Estimated by a model fitted to DFT

{"compound": "Im-3m Ir3Ge7(110) on F-43m BN(110)", "method": "ML-predicted r2SCAN+rVV10", "remark": "this method failed a lab check: work of separation", "W_sep [J/m^2]": 1.08}
{"compound": "cubic ScPt(110)/orthorhombic CuSe2(001)", "method": "ML-predicted r2SCAN+rVV10", "W_sep [J/m^2]": 2.55}
{"compound": "hexagonal Pt2Ge(10-10)/tetragonal WB(001)", "method": "ML-predicted r2SCAN+rVV10", "W_sep [J/m^2]": 3.5}
{"compound": "hexagonal close-packed Os(10-10)/tetragonal YSi2(001)", "method": "ML-predicted r2SCAN+rVV10", "W_sep [J/m^2]": 4.7}
{"compound": "trigonal V6C5(0001)/3C-Ag(111)", "method": "ML-predicted r2SCAN+rVV10", "W_sep [J/m^2]": 2.76}
{"compound": "cubic VN(100)/Mn5Si3-type Y5Si3(10-10)", "method": "ML-predicted r2SCAN+rVV10", "W_sep [J/m^2]": 2.29}
{"compound": "monoclinic CuAl(001)/rhombohedral Ge4As2Te7(0001)", "method": "ML-predicted r2SCAN+rVV10", "remark": "this method failed a lab check: work of separation", "W_sep [J/m^2]": 1.04}
{"compound": "L12 Ni3Si(110)/hexagonal BaAg5(11-21)", "method": "ML-predicted r2SCAN+rVV10", "W_sep [J/m^2]": 2.5}
{"compound": "orthorhombic CuTe(001)/NiAs-type RhTe(10-11)", "method": "ML-predicted r2SCAN+rVV10", "W_sep [J/m^2]": 0.9}
{"compound": "In(101)/scheelite-structured LiYF4(112) interface", "method": "ML-predicted r2SCAN+rVV10", "remark": "this method failed a lab check: a work of adhesion's change between two substrates", "W_sep [J/m^2]": 0.27}
{"compound": "cubic LaPt2(100)/monoclinic ZrTe3(001)", "method": "ML-predicted r2SCAN+rVV10", "W_sep [J/m^2]": 1.59}
{"compound": "marcasite-type NiSb2(010)/β-Co(110)", "method": "ML-predicted r2SCAN+rVV10", "W_sep [J/m^2]": 2.71}